Predictions of a model fitted to DFT for known or invented materials.

Task: estimate the ML-r²SCAN+rVV10 result for tetragonal CoAu₄ in I4/m.
Answer: magnitude of the spin polarisation P at the Fermi energy 0.0 %

Q: What does ML-r²SCAN shifted to the HSE06 gap give for Rb2LiMgMnH8 in P-3m1?
A: The index of refraction at 589 nm for light polarized perpendicular to the c-axis is 1.78.

Q: What does ML-r²SCAN give for trigonal Mn₄AuZnN₂ in P3?
A: The interband ε2 at 0.75 eV is 43.4.

Q: What does ML-r²SCAN+rVV10 give for the K(111) [Im3̄m]/InSe(0001) [P6̄m2] interface?
A: The shortest interfacial contact distance is 3.17 Å.

Q: What does ML-r²SCAN give for orthorhombic Ti₂Rh₄CBi₂ in Cmcm?
A: The average volume per atom is 17.1 Å3/atom.

Q: What does ML-r²SCAN+rVV10 and r²SCAN give for tetragonal Sb₂SiSe₄ in P4₂/m?
A: The binding energy of the electron polaron is 15 meV.

Q: What does ML-r²SCAN with spin–orbit coupling give for rhombohedral Na₂ReCl₆ in R3̄?
A: The valence-band spin splitting is 0.00 meV.

Task: estimate the ML-r²SCAN shifted to the HSE06 gap result for monoclinic K₃CuF₆ in P2₁/c.
Answer: refractive index extrapolated to infinite wavelength 1.494

Q: What does ML-r²SCAN+rVV10 give for the CaNb₂O₄(010) [Pbcm]/YOF(0001) [R3̄m] interface?
A: The shortest interfacial contact distance is 2.37 Å.

Q: What does ML-r²SCAN give for NaLi2VHf4O12 in Pc?
A: The atomization energy per atom is 6.62 eV per atom.

Task: estimate the ML-r²SCAN with spin–orbit coupling result for triclinic Ge₃PH₃₂C₁₆S₈N₇ in P1̄.
Answer: band gap Eg including spin-orbit coupling (r2SCAN) 3.21 eV

Q: What does ML-r²SCAN give for monoclinic TiZn₂W₈ in C2/m?
A: The resistivity × MFP along the best axis is 15.5 ×10⁻¹⁶ Ω m².

Task: estimate the ML-r²SCAN+rVV10 result for Ca5S4Se in I4/mmm.
Answer: F_vib(298 K) -7 meV/atom

Q: What does ML-r²SCAN give for Sr2Ir4Fe3Ge in P-4m2?
A: The Young's modulus is 143 GPa.

Q: What does ML-HSE give for orthorhombic Ca₇TiN₆ in Pbcn?
A: The predicted Eg (direct) is 2.82 eV.

Q: What does ML-r²SCAN give for Hg3Cu2 in R-3m?
A: The C11 is 93 GPa.

Task: estimate the ML-r²SCAN result for the (202̄1) face of hexagonal HoMn₂ in P6/mmm.
Answer: mean in-plane tensile surface stress 0.43 N/m

Task: estimate the ML-r²SCAN result for tetragonal Mg₂CuAl₈ in P4/mmm.
Answer: B 77 GPa

Q: What does ML-r²SCAN give for the (101̄0) face of hexagonal SiC in P6₃mc?
A: The filled surface-state level above Ev is 0.93 eV.

Q: What does ML-r²SCAN+rVV10 give for AgBe2AlSe4 in I-42m (at 300 K)?
A: The isochoric heat capacity Cv is 1.78 MJ/(m³ K).

Q: What does ML-r²SCAN+rVV10 shifted to the HSE06 gap give for hexagonal Rb₄P₆S₅ in P6̄2c?
A: The index of refraction at 589 nm for light polarized perpendicular to the c-axis is 2.21.

Q: What does ML-r²SCAN give for rhombohedral SrCa₂Mg in R3̄m?
A: The crystal density is 1.93 g/cc.

Task: estimate the ML-r²SCAN+rVV10 result for the InTe(110) [Fm3̄m]/Nb₅Ge₃(101) [I4/mcm] interface.
Answer: contact potential 0.59 eV

Task: estimate the ML-r²SCAN result for monoclinic La₃Ir₄Sn₂ in C2/m.
Answer: Young's modulus 78 GPa